Nb6Se2Te (space group C2/m, No. 12) | ML-r2SCAN+rVV10 | Young's modulus 117 GPa
MnNiO6Sr3 (space group R-3c, No. 167) | ML-r2SCAN+U | Young's modulus 181 GPa